crystal  symmetry  method  predicted band gap [eV]
tetragonal BaCr4Sb2O12  I4/m  ML-HSE  4.46